Machine-learning estimates (not simulated directly).

ML-r²SCAN run on Al2Ir5GeB2 (P4/mbm, #127) finished: imaginary part of the interband dielectric function at 0.5 eV = 34
ML-r²SCAN run on TiIrIn (P2_1/c, #14) finished: imaginary part of the interband dielectric function at 0.5 eV = 50
ML-r²SCAN run on NiPtBi2 (P-3m1, #164) finished: imaginary part of the interband dielectric function at 0.5 eV = 71
ML-r²SCAN run on Y2MnAuAl4 (P-3m1, #164) finished: imaginary part of the interband dielectric function at 0.5 eV = 44
ML-r²SCAN run on Mg4YAu5 (P4/mmm) finished: imaginary part of the interband dielectric function at 0.5 eV = 84
ML-r²SCAN run on ordered AlGe0.5Si0.5 (P2_1/m, #11) finished: imaginary part of the interband dielectric function at 0.5 eV = 9
ML-r²SCAN run on ordered Ba0.375Sr0.125Ca0.5GaGe (P-3m1, #164) finished: imaginary part of the interband dielectric function at 0.5 eV = 18
ML-r²SCAN run on NbPdGa (I4mm, #107) finished: imaginary part of the interband dielectric function at 0.5 eV = 31
ML-r²SCAN run on ordered Sr0.5Ca0.5GaGePt (P-6m2, #187) finished: imaginary part of the interband dielectric function at 0.5 eV = 28
ML-r²SCAN run on YScZn4 (Pmmm, #47) finished: imaginary part of the interband dielectric function at 0.5 eV = 50
ML-r²SCAN run on Ba4Au3Rh (Pmm2, #25) finished: imaginary part of the interband dielectric function at 0.5 eV = 29
ML-r²SCAN run on SNi2Cu (P4/mmm, #123) finished: imaginary part of the interband dielectric function at 0.5 eV = 36